- Sr12Ti2Pd3Pt4 (Amm2): ML-DFT-r2SCAN estimated energy band gap 0.00 eV
- I4/mmm TiAl₃ (112)/P-4m2 AlInAs₂ (100) [zincblende (110)] stack: ML-r2SCAN+rVV10 with HSE06 band edges (remark: this method failed a lab check) Schottky barrier Φn 0.47 eV
- orthorhombic RuAc₃O₇ (C222₁): ML-DFT-r2SCAN bulk modulus B 124 GPa
- AlₓGa₁₋ₓN (x = 0.875)/In₀.₁₂₅Al₀.₆₂₅Ga₀.₂₅N heterostructure, pseudomorphic on GaN(0001): ML-HSE06 + spin-orbit coupling (remark: this method failed a lab check) conduction-band offset (In₀.₁₂₅Al₀.₆₂₅Ga₀.₂₅N minus Al₀.₈₇₅Ga₀.₁₂₅N) -0.82 eV
- Si0.75Ge0.25/Si0.3125Ge0.6875 on Si(001): ML-HSE06 + spin-orbit coupling (remark: this method failed a lab check) conduction-band offset (Si₀.₃₁₂₅Ge₀.₆₈₇₅ minus Si₀.₇₅Ge₀.₂₅) 0.17 eV
- rhombohedral VGaMg₂N₄(10-10) surface (R-3m): ML-DFT-r2SCAN E_vac − E_VBM 4.38 eV
- Pt (001) on top of TaN-ended ε-Fe2N-structured Ta₂N (−12−11): ML-r2SCAN+rVV10 (remark: this method failed a lab check) ideal work of separation (W_sep) 5.22 J/m2
- orthorhombic InPb₂CuS₄ (Pmn2₁): ML-DFT-r2SCAN high-frequency dielectric constant ε∞ (r2SCAN) 9.2